{"compound": "orthorhombic strontium zinc zirconium sulfide (Sr₂ZnZrS₅)", "space_group": "Cmc2₁", "method": "ML-DFT (r2SCAN)", "remark": "without LO-TO splitting", "highest zone-center phonon [cm-1]": 367}
{"compound": "film of Pd₃Pb on β-Ga₂O₃(-201)", "method": "ML-r2SCAN with HSE06 band edges", "remark": "this method failed a lab check", "electron barrier [eV]": 0.99}
{"compound": "tetragonal SrHCl(001)/P-AuBr(001) heterointerface", "method": "ML-r2SCAN+rVV10 with HSE06 band edges", "valence offset (film less substrate) [eV]": -0.97}
{"compound": "CoSn2 on CdSe(0001)", "method": "ML-DFT (r2SCAN)", "interface energy [J/m²]": 0.31}